Rough figures, taken from calculations and perturbed at random

approximate HSE gives a complex of a Sr substitutional on Hf and a Cu interstitial defect in m-hafnium oxide a complex binding energy for Sr_{Hf}[2-] + Cu_{i}[2+] -> (Sr_{Hf}-Cu_{i})[0] (isolated defects minus complex) of 1.12 eV.

approximate HSE predicts that O on Se's site next to Re on W's site in 2H-WSe2 (P63/mmc) (remark: the donor level of Re_W is probably too deep) has a complex binding energy for O_{Se}[0] + Re_{W}[+] -> (O_{Se}-Re_{W})[+] (isolated defects minus complex) of -0.49 eV.

approximate HSE predicts that a complex of a monovacancy and a Li interstitial defect in Si (silicon) (remark: the atom fills the vacancy; the host may rearrange around v_Si(-2)) has a complex binding energy for V_{Si}[2-] + Li_{i}[+] -> (V_{Si}-Li_{i})[-] (isolated defects minus complex) of 1.58 eV.

approximate HSE gives a complex of a La substitutional on Sr and a H interstitial defect in tetragonal strontium titanate (I4/mcm) (remark: sensitive to the host's soft mode; the perfect host can distort, which the reference lacks) a complex binding energy for Fermi level at the host's own trapped hole's level (isolated defects minus complex) of -0.21 eV.

approximate HSE gives a complex of a C substitutional on O and a C substitutional on O in α-alumina (R-3c) (remark: C_O–C_O(+8) may not be converged; the host may rearrange around C_O–C_O(+8); C_O(+4) may not be converged; a level of C_O–C_O may be missing) a complex binding energy for C_{O}[4+] + C_{O}[4+] -> (C_{O}-C_{O})[8+] (isolated defects minus complex) of -2.36 eV.

approximate HSE predicts that a complex of a Sb substitutional on Si and a Sb substitutional on Si in zinc-blende Si0.5Ge0.5 (F-43m) (ordered alloy structure) has a complex binding energy for Sb_{Si}[+] + Sb_{Si}[+] -> (Sb_{Si}-Sb_{Si})[2+] (isolated defects minus complex) of -0.68 eV.

approximate HSE predicts that a complex of an Al substitutional on Si and antisite Si on the N sublattice in beta-silicon nitride (remark: Al_Si–Si_N(+4) may not be converged) has a complex binding energy for p-type limit, EF = Ev (isolated defects minus complex) of 3.32 eV.

approximate HSE gives a complex of a Zn substitutional on Ga and a vacancy on the Ga sublattice in CuAu-I ordered In0.5Ga0.5As (P-4m2) (ordered alloy structure) (remark: Zn_Ga–v_Ga(-1) can rearrange into a lower defect; Zn_Ga–v_Ga can rearrange into a lower defect; v_Ga can rearrange into a lower defect) a complex binding energy for Zn_{Ga}[-] + V_{Ga}[-] + h⁺ -> (Zn_{Ga}-V_{Ga})[-] (isolated defects minus complex) of 0.1 eV.

approximate HSE gives a complex of a Sn substitutional on In and a vacancy on the O sublattice in bixbyite indium oxide a complex binding energy for neutral defects (isolated defects minus complex) of 0.49 eV.

approximate HSE predicts that N on S's site next to interstitial H in 2H-WS2 (P63/mmc) has a complex binding energy for EF = Ev + Eg/2 (isolated defects minus complex) of 3 eV.

approximate HSE predicts that a complex of a vanadium substitutional on Si and a vacancy on the C sublattice in 4H-silicon carbide has a complex binding energy for vanadium_{Si}[-] + V_{C}[-] -> (vanadium_{Si}-V_{C})[2-] (isolated defects minus complex) of 2.46 eV.

approximate HSE gives a complex of a C substitutional on O and a Li substitutional on Ga in β-gallium oxide (remark: C_O–Li_Ga(0) has rearranged away from the named sites) a complex binding energy for neutral defects (isolated defects minus complex) of 3.45 eV.

approximate HSE gives a complex of a vacancy on the B sublattice and a H interstitial defect in h-boron nitride (remark: v_B can rearrange into a lower defect) a complex binding energy for V_{B}[-] + H_{i}[-] -> (V_{B}-H_{i})[2-] (isolated defects minus complex) of 4.47 eV.

approximate HSE gives a complex of a F substitutional on O and a vacancy on the O sublattice in rhombohedral lanthanum aluminate (R-3c) a complex binding energy for F_{O}[+] + V_{O}[0] -> (F_{O}-V_{O})[+] (isolated defects minus complex) of 0.14 eV.

approximate HSE predicts that a complex of an Al substitutional on Si and a F interstitial defect in alpha-quartz silica (remark: Al_Si–F_i(0) can rearrange into a lower defect; Al_Si–F_i can rearrange into a lower defect; F_i can rearrange into a lower defect) has a complex binding energy for Al_{Si}[0] + F_{i}[0] -> (Al_{Si}-F_{i})[0] (isolated defects minus complex) of 1.48 eV.

approximate HSE predicts that a complex of a Si substitutional on Zr and a vacancy on the O sublattice in m-zirconia has a complex binding energy for Si_{Zr}[0] + V_{O}[0] -> (Si_{Zr}-V_{O})[0] (isolated defects minus complex) of 0.21 eV.

approximate HSE predicts that Si on Ga's site next to Si on Ga's site in zinc-blende GaAs (F-43m) has a complex binding energy for p-type limit, EF = Ev (isolated defects minus complex) of -0.07 eV.

approximate HSE predicts that Al on Ge's site next to N on O's site in α-quartz GeO2 (P3121) (remark: Al_Ge–N_O(+2) has rearranged away from the named sites; the host may rearrange around Al_Ge–N_O(+2); the host may rearrange around N_O(+2)) has a complex binding energy for Al_{Ge}[0] + N_{O}[2+] -> (Al_{Ge}-N_{O})[2+] (isolated defects minus complex) of 2.55 eV.

approximate HSE gives a complex of a Ca substitutional on Ga and a Li interstitial defect in GaN (gallium nitride) a complex binding energy for Ca_{Ga}[-] + Li_{i}[+] -> (Ca_{Ga}-Li_{i})[0] (isolated defects minus complex) of 0.52 eV.

approximate HSE gives a complex of an Al substitutional on Ti and a F substitutional on O in rutile (titanium dioxide) (remark: sensitive to the host's soft mode) a complex binding energy for Al_{Ti}[0] + F_{O}[+] -> (Al_{Ti}-F_{O})[+] (isolated defects minus complex) of -0.05 eV.

approximate HSE predicts that a complex of Mg on a lattice site and Sn on a lattice site in cubic diamond (carbon) has a complex binding energy for Mg_{C}[+] + Sn_{C}[0] + h⁺ -> (Mg_{C}-Sn_{C})[2+] (isolated defects minus complex) of 4.84 eV.

approximate HSE predicts that a complex of a Mg substitutional on Hf and a H interstitial defect in ordered Hf0.5Zr0.5O2 (Pc) (ordered alloy structure) has a complex binding energy for Mg_{Hf}[2-] + H_{i}[-] -> (Mg_{Hf}-H_{i})[3-] (isolated defects minus complex) of 0.22 eV.

approximate HSE predicts that a complex of a Hf substitutional on Y and a vacancy on the O sublattice in cubic yttrium oxide has a complex binding energy for neutral defects (isolated defects minus complex) of 0.38 eV.

approximate HSE gives a complex of a P substitutional on Si and a vacancy on the Zr sublattice in zircon (ZrSiO4) (remark: P_Si–v_Zr can rearrange into a lower defect; the host may rearrange around v_Zr(0)) a complex binding energy for neutral defects (isolated defects minus complex) of 5.39 eV.

approximate HSE gives a complex of a C substitutional on S and a F substitutional on S in 2H-molybdenum disulfide (P6_3/mmc) a complex binding energy for C_{S}[0] + F_{S}[0] -> (C_{S}-F_{S})[0] (isolated defects minus complex) of 0.84 eV.

approximate HSE predicts that O on N's site next to a vacancy of N in Si2N2O (Cmc21) (remark: v_N can rearrange into a lower defect) has a complex binding energy for O_{N}[0] + V_{N}[-] -> (O_{N}-V_{N})[-] (isolated defects minus complex) of 1.8 eV.

approximate HSE gives a complex of a vacancy on the O sublattice and a vacancy on the O sublattice in MgO (magnesium oxide) a complex binding energy for V_{O}[0] + V_{O}[+] -> (V_{O}-V_{O})[+] (isolated defects minus complex) of 0.05 eV.

approximate HSE predicts that a complex of a Mg substitutional on Zn and a Mg substitutional on Zn in ZnO (zinc oxide) has a complex binding energy for Mg_{Zn}[0] + Mg_{Zn}[0] -> (Mg_{Zn}-Mg_{Zn})[0] (isolated defects minus complex) of 0.4 eV.

approximate HSE predicts that a complex of Al on a lattice site and a monovacancy in Ge (germanium) has a complex binding energy for Al_{Ge}[-] + V_{Ge}[2-] -> (Al_{Ge}-V_{Ge})[3-] (isolated defects minus complex) of 0.58 eV.